Properties predicted by machine learning for known or invented materials (not simulated directly):

With ML-DFT-r2SCAN, we obtain for La2Ni4GaAl [P-3m1] a ħω_p,min of 3.3 eV.
Calculations on Ba2NiZn2 [C2/m] with ML-DFT-r2SCAN yield a ħω_p,min of 2.2 eV.
With ML-DFT-r2SCAN, we obtain for RhCoBa2 [P21/m] a ħω_p,min of 1.2 eV.
With ML-DFT-r2SCAN, we obtain for Pb2Ba [Pnma] a ħω_p,min of 1.4 eV.
With ML-DFT-r2SCAN, we obtain for ScTiN2 [I41/amd] a ħω_p,min of 5.1 eV.
With ML-DFT-r2SCAN, we obtain for PtCrMo [P4/mbm] a ħω_p,min of 2.7 eV.
Calculations on AuIrBa [C2/m] with ML-DFT-r2SCAN yield a ħω_p,min of 1.4 eV.
With ML-r2SCAN+rVV10, we obtain for NbSnSe2 [P-6m2] a ħω_p,min of 2.1 eV.